Estimates for ideal, clean interfaces

| compound | method | remark | work of separation W_sep [J m-2] |
|---|---|---|---|
| P4/mmm FePt(001) on Pm-3m FeNi3(111) | surrogate r²SCAN+rVV10 | - | 4.62 |
| Ra(110)/Lu2Sn2O7(110) | surrogate r²SCAN+rVV10 | this method failed a lab check: work of separation | 1.77 |
| MoSi2(101)/GaSb(110) | surrogate r²SCAN+rVV10 | this method failed a lab check: work of separation | 1.49 |
| P4/mmm FePt(001) on P63/mmc VP(10-10) | surrogate r²SCAN+rVV10 | - | 4.27 |
| Cmcm ZrSi(001) on Fm-3m Pt(111) | surrogate r²SCAN+rVV10 | - | 4.64 |
| TiAl3(001)/Ba2In2O5(100) | surrogate r²SCAN+rVV10 | this method failed a lab check: work of separation | 3.35 |
| Fd-3m MgCu2(110) on Im-3m Na(110) | surrogate r²SCAN+rVV10 | - | 1.32 |
| TiRe(110)/A15 W(110) | surrogate r²SCAN+rVV10 | - | 5.73 |
| B13C2(01-12)/ZnGeN2(010) | surrogate r²SCAN+rVV10 | this method failed a lab check: work of separation | 4.21 |
| Pm-3m Ni3Ge(110) on P3121 GaAsO4(01-12) | surrogate r²SCAN+rVV10 | this method failed a lab check: work of separation | 1.55 |
| Pd13Te3(100)/InTe(100) | surrogate r²SCAN+rVV10 | - | 1.76 |
| AgMg(110) on a V2C(111) substrate | surrogate r²SCAN+rVV10 | this method has passed no lab check, and failed one on pairs that react | 2.35 |
| SiTe2(10-10)/Al(110) | surrogate r²SCAN+rVV10 | - | 0.89 |
| Cmcm Nb2B3(010) on P-421m BaS3(100) | surrogate r²SCAN+rVV10 | this method failed a lab check: work of separation | 2.9 |
| Ni(100)/CaPtF6(01-12) | surrogate r²SCAN+rVV10 | this method failed a lab check: work of separation | 1.03 |
| GaAs(100)/BaMoO4(001) | surrogate r²SCAN+rVV10 | - | 0.76 |